Surrogate-model predictions

- TmIn3(100)/Dy(0001) stack: ML-r2SCAN+rVV10 work of interfacial separation 2.3 J/m^2
- TiN(100)/CuAlS2(110) stack: ML-r2SCAN+rVV10 (remark: this method failed a lab check: work of separation) work of interfacial separation 0.8 J/m^2
- TaN(10-10) (P-62m)/Hf3AlN(001) stack: ML-r2SCAN+rVV10 work of interfacial separation 4.2 J/m^2
- Cu(111)/VNi3(001) stack: ML-r2SCAN+rVV10 work of interfacial separation 4 J/m^2
- Os(0001)/Zr5Te6(11-20) stack: ML-r2SCAN+rVV10 work of interfacial separation 3.1 J/m^2
- YPt3(110)/CuAl(001) stack: ML-r2SCAN+rVV10 work of interfacial separation 4.7 J/m^2
- I4/mmm HfH2(101) on P63/mmc Cr2AlC(0001): ML-r2SCAN+rVV10 work of interfacial separation 3.6 J/m^2
- Cr5B3(101)/Al(110) stack: ML-r2SCAN+rVV10 work of interfacial separation 4.1 J/m^2
- SrAg5(11-21)/rhombohedral Ga2O3(01-12) stack: ML-r2SCAN+rVV10 (remark: this method failed a lab check: work of separation) work of interfacial separation 1.4 J/m^2
- I4/mmm Sr4As2O(101) on Fm-3m GeTe(111): ML-r2SCAN+rVV10 work of interfacial separation 1 J/m^2
- Pt(100)/YbIn(100) stack: ML-r2SCAN+rVV10 work of interfacial separation 4 J/m^2
- Tc(0001)/monoclinic HfZrO4(001) [ferroelectric hafnia (100)] stack: ML-r2SCAN+rVV10 (remark: this method failed a lab check: work of separation) work of interfacial separation 1.9 J/m^2
- MgSe(100)/RuS2(100) stack: ML-r2SCAN+rVV10 work of interfacial separation 1.3 J/m^2
- MgAu(110)/Rb2CaH4(001) stack: ML-r2SCAN+rVV10 (remark: this method failed a lab check: work of separation) work of interfacial separation 0.4 J/m^2
- NbB2(0001)/TiN(100) stack: ML-r2SCAN+rVV10 work of interfacial separation 3.1 J/m^2
- Al3Sc(111)/ReB2(10−10) interface: ML-r2SCAN+rVV10 (remark: this method has passed no lab check, and failed one on pairs that react) work of separation (WoS) 4.3 J/m^2